crystal, method, remark, electron barrier height [eV]
Cmcm ZrTe5(021) on F-43m GaAs(111)B, ML-r2SCAN+rVV10 with HSE06 band edges, this method failed a lab check, 1.0
cubic Nb3Sn(111)/InSe(0001) (P63/mmc) stack, ML-r2SCAN+rVV10 with HSE06 band edges, this method failed a lab check, 0.8
face-centered cubic Pt(110)/orthorhombic GdAlO3(100) stack, ML-r2SCAN+rVV10 with HSE06 band edges, this method failed a lab check; 4f levels left out, 3.9
"hexagonal MoP(0001)/tetragonal Cs2HgO2(110) stack, fit 2", ML-r2SCAN+rVV10 with HSE06 band edges, this method failed a lab check, 0.7
P-6m2 ZrTe(10-11) on F-43m AlSb(110), ML-r2SCAN+rVV10 with HSE06 band edges, this method failed a lab check, 1.0
P6/mmm VB2(10-11) on Fm-3m MgO(100), ML-r2SCAN+rVV10 with HSE06 band edges, this method failed a lab check, 3.6
hexagonal La(0001)/SiO2(110) (I-42d) stack, ML-r2SCAN+rVV10 with HSE06 band edges, this method failed a lab check, 2.1
Fm-3m TiN(100) on P21/c ZrO2(11-1), ML-r2SCAN+rVV10 with HSE06 band edges, this method failed a lab check, 0.8
B2 NdCd(110)/AlSe(0001) (R3m) stack, ML-r2SCAN+rVV10 with HSE06 band edges, this method failed a lab check; 4f levels left out, 0.4
hexagonal Co(0001)/orthorhombic GeAsSe(001) stack, ML-r2SCAN+rVV10 with HSE06 band edges, this method failed a lab check, 1.0
delafossite PtCoO2(11-20)/tetragonal BaO2(001) stack, ML-r2SCAN+rVV10 with HSE06 band edges, this method failed a lab check, 2.4
P63/mmc Zn(0001) on P21/m TiS3(001), ML-r2SCAN+rVV10 with HSE06 band edges, this method failed a lab check, 0.2
hexagonal WC(10-10)/orthorhombic Sb2Se3(101) stack, ML-r2SCAN+rVV10 with HSE06 band edges, this method failed a lab check, 0.7
cubic HfB12(111)/TiO2(112) (I41/amd) stack, ML-r2SCAN+rVV10 with HSE06 band edges, this method failed a lab check, 0.2
B2 TbZn(110)/cubic CdTe(110) stack, ML-r2SCAN+rVV10 with HSE06 band edges, this method failed a lab check; 4f levels left out, 0.0
hexagonal Hf5Al3N(0001)/tetragonal ZnSnAs2(110) stack, ML-r2SCAN+rVV10 with HSE06 band edges, this method failed a lab check, 0.1
P-6m2 WN(0001) on P-6m2 GaSe(0001), ML-r2SCAN+rVV10 with HSE06 band edges, this method failed a lab check, 1.0
cubic VN(100)/triclinic Fe3Al2Si3(001) stack, ML-r2SCAN+rVV10 with HSE06 band edges, this method failed a lab check, 0.9
orthorhombic Cr3C2(001)/monoclinic Ca3V2O8(100) stack, ML-r2SCAN+rVV10 with HSE06 band edges, this method failed a lab check, 0.7
hexagonal WB2(0001)/rhombohedral CaCN2(01-12) stack, ML-r2SCAN+rVV10 with HSE06 band edges, this method failed a lab check, 1.9
"full-Heusler Co2FeAl(100)/cubic ZnS(100) stack, fit 2", ML-r2SCAN+rVV10 with HSE06 band edges, this method failed a lab check, 1.8
"hexagonal Ti2AlC(0001)/hexagonal AlN(10-10) stack, fit 4", ML-r2SCAN+rVV10 with HSE06 band edges, this method failed a lab check, 2.4
"hexagonal La(0001)/cubic TiPtSn(100) stack, fit 2", ML-r2SCAN+rVV10 with HSE06 band edges, this method failed a lab check, 0.6
cubic LaZn(111)/rhombohedral Y6WO12(10-11) stack, ML-r2SCAN+rVV10 with HSE06 band edges, this method failed a lab check, 0.2
L12 ScRh3(100)/cubic TiPtGe(110) stack, ML-r2SCAN+rVV10 with HSE06 band edges, this method failed a lab check, 1.0
orthorhombic TiSi(001)/rhombohedral GeTe(11-20) stack, ML-r2SCAN+rVV10 with HSE06 band edges, this method failed a lab check, 0.6
body-centered cubic K(100)/monoclinic YTaO4(001) stack, ML-r2SCAN+rVV10 with HSE06 band edges, this method failed a lab check, 0.3
ζ-Fe2N-type V2C(010)/orthorhombic As2O5(101) stack, ML-r2SCAN+rVV10 with HSE06 band edges, this method failed a lab check, 0.2
"trigonal TiTe2(0001)/cubic K2O(110) stack, fit 3", ML-r2SCAN+rVV10 with HSE06 band edges, this method failed a lab check, 2.4
CuAu-I-type MnPt(001)/rhombohedral InGaZnO4(11-20) stack, ML-r2SCAN+rVV10 with HSE06 band edges, this method failed a lab check, 0.0
cubic Co2MnSi(110)/cubic HfO2(110) stack, ML-r2SCAN+rVV10 with HSE06 band edges, this method failed a lab check, 2.0
"Fm-3m Pt(100) on I4/mmm La2O2Te(103), fit 4", ML-r2SCAN+rVV10 with HSE06 band edges, this method failed a lab check, 1.9